Calculated results with some random noise added

{"compound": "wurtzite GaN", "space_group": "P63mc", "system": "As on N's site next to C on N's site", "method": "approximate HSE06", "E_b for neutral defects (energy cost of separating the pair) [eV]": 0.68}
{"compound": "alpha-Al₂O₃", "space_group": "R-3c, No. 167", "system": "Ge–Ge defect pair (Ge_Al–Ge_Al)", "method": "approximate HSE06", "E_b for Ge_Al¹⁻ + Ge_Al¹⁻ ⇌ (Ge_Al-Ge_Al)²⁻ (energy cost of separating the pair) [eV]": -0.68}
{"compound": "B3 AlAs", "system": "H–Be defect pair (Hᵢ–Be_Al)", "method": "approximate HSE06", "E_b for Be_Al¹⁻ + Hᵢ¹⁺ ⇌ (Be_Al-Hᵢ)⁰ (energy cost of separating the pair) [eV]": 0.78}
{"compound": "β-Ga₂O₃", "space_group": "C2/m, No. 12", "system": "Zn–F defect pair (Zn_Ga–F_O)", "method": "approximate HSE06", "E_b for neutral defects (energy cost of separating the pair) [eV]": 4.02}